Calculated results with some random noise added

Compound; Symmetry; System; Theory; Remark; Result
romarchite (SnO); -; nearest-neighbor pair of substitutional N on the O sublattice and a N_O substitution; approximate HSE06; -; E_B (neutral) -0.47 eV
HfO2; Pca21; hafnium vacancy beside silicon at a hafnium site; approximate HSE06; "the host may rearrange around Si_Hf–v_Hf(0); v_Hf(0) can rearrange into a lower defect; the host may rearrange around v_Hf(0); v_Hf can rearrange into a lower defect"; neutral-state association energy 1.1 eV
alpha-quartz SiO2; -; Mg on Si's site next to interstitial Li; approximate HSE06; the host may rearrange around Mg_Si(0); binding energy in the neutral charge state 6.4 eV
CdTe; -; H atom at an interstitial site in charge state +1, zinc-blende; approximate HSE06; -; migration barrier (in all three dimensions) 0.85 eV
Hf0.5Zr0.5O2 in hafnia's polar orthorhombic form, with Hf and Zr in alternate (001) planes; -; complex of a vacant O site and W substituting for Hf at nearest-neighbour separation; approximate HSE06; -; fixed-charge binding energy for W_Hf(0) + v_O(+2) → W_Hf–v_O(+2) 0.19 eV
diamond cubic Si; -; Sb on Si's site next to interstitial C; approximate HSE06; -; binding energy of the complex formed via Sb_Si(+1) + C_i(0) → Sb_Si–C_i(+1) -0.13 eV
zircon, ZrSiO4; -; P-on-Si substitution and an extra H atom between lattice sites side by side; approximate HSE06; -; 0/-2 level relative to the VBM 5.75 eV
LaAlO3; R-3c; interstitial As diffusion, rhombohedral, charge -1; approximate r2SCAN; r2SCAN's barrier changed by -0.35 eV from the smaller supercell to the larger, so it may not be converged in the cell's size; migration barrier (in all three dimensions) 0.99 eV
β-Si3N4; -; vacancy of N next to a vacancy of Si; approximate HSE06; v_Si can rearrange into a lower defect; pair binding energy at total charge -3 4.83 eV
cubic Y2O3; Ia-3; N_O substitution; approximate HSE06; -; (+4/+2) level measured from the valence band maximum 1.36 eV
alpha-Ge; -; Al on Ge's site next to a vacancy of Ge; approximate HSE06; -; binding energy associated with Al_Ge(-1) + v_Ge(-2) → Al_Ge–v_Ge(-3) 0.49 eV
GaAs; F-43m; Zn interstitial with charge +2, zinc-blende; approximate r2SCAN; -; rate-limiting migration barrier (in all three dimensions) 0.42 eV
wurtzite GaN; -; complex of carbon in place of one gallium atom and a V_N vacancy; approximate HSE06; C_Ga–v_N can rearrange into a lower defect; energy of the +1/0 transition above the valence band top 2.94 eV
4H-SiC; -; P_Si-S_C pair; approximate HSE06; -; binding energy, neutral complex from neutral partners 1.43 eV
diamond; -; vacancy on the C sublattice next to P occupying one C site; approximate HSE06; -; transition level for +1/0 relative to the VBM 0.63 eV
h-BN; -; Al on B's site next to C on N's site; approximate HSE06; -; +1/0 level, VBM-referenced 1.15 eV
rutile TiO2; -; nearest-neighbor pair of interstitial hydrogen and aluminum at a titanium site; approximate HSE06; sensitive to the host's soft mode; binding energy of the neutral pair 2.85 eV
rutile GeO2; P42/mnm; complex of Al in place of one Ge atom and Ga on the Ge site; approximate HSE06; -; binding energy of the complex formed via Al_Ge(0) + Ga_Ge(0) → Al_Ge–Ga_Ge(0) 0.28 eV
rock-salt TaC; -; interstitially diffusing F; approximate r2SCAN; -; long-range migration barrier (in all three dimensions) 1.47 eV
GaSb; F-43m; -4 state of vacancy-mediated Zn_Ga (V_Ga partner), zinc-blende; approximate r2SCAN; The guest and the vacancy have formal charges of one sign, so they may repel, and be kept together only by the definition; migration energy (in all three dimensions) 1.13 eV
A-type La2O3; -; vacant O site beside an O vacancy; approximate HSE06; -; +2/+1 level relative to the VBM 4.3 eV
InGaZnO4; P2/m; migration of interstitial Be, ordered crystalline, charge +2; approximate HSE06; -; migration energy (along [0 1 0]) 0.67 eV
CaF2; Fm-3m; Ni migration by the interstitial mechanism, fluorite-type, charge 0; approximate HSE06; -; migration barrier (in all three dimensions) 0.47 eV
2H-AlN; -; one Zr atom in place of a host Al atom with H at an interstitial site as its nearest neighbour; approximate HSE06; at or just beyond a band edge in HSE06; position of the -1/-2 level above the VBM 5.36 eV
zircon-type HfSiO4; -; 1NN complex of the La_Hf substitutional defect with the Al_Si substitutional defect; approximate HSE06; Al_Si–La_Hf can rearrange into a lower defect; 0/-1 charge-state transition energy above the VBM 0.67 eV
theta-Al2O3; C2/m; Hf_Al-Hf_Al complex; approximate HSE06; -; binding energy (positive if they attract) (Hf_Al(0) + Hf_Al(0) → Hf_Al–Hf_Al(0)) 0.86 eV
zinc-blende GaP; -; Se_P-V_P pair in charge state -2; approximate r2SCAN; -; kinetic barrier to long-range diffusion (in all three dimensions) 3.85 eV
β-Ga2O3; C2/m; Hf atom occupying a Ga site paired with a missing O atom; approximate HSE06; Hf_Ga–v_O(+3) has rearranged away from the named sites; binding energy (attraction positive) for Hf_Ga(+1) + v_O(+2) → Hf_Ga–v_O(+3) -0.58 eV
bixbyite In2O3; Ia-3; O interstitial with Sn substituting for In as its nearest neighbour; approximate HSE06; -; energy gain upon Sn_In(+1) + O_i(-2) → Sn_In–O_i(-1) 0.92 eV
orthorhombic Si2N2O; -; complex of an Al atom occupying a Si site and a H interstitial; approximate HSE06; -; ε(+1/0) referenced to the valence band edge 0.16 eV
zinc-blende AlAs; -; Zr on the Al site paired with a Al vacancy, q = -2; approximate HSE06; -; diffusion barrier (in all three dimensions) 2.09 eV
In0.5Ga0.5As, with In and Ga in alternate (001) planes (the real alloy is mostly random); -; nearest-neighbor pair of a Zn_Ga substitution and silicon on the indium site; approximate HSE06; -; pair binding energy at total charge 0 0.42 eV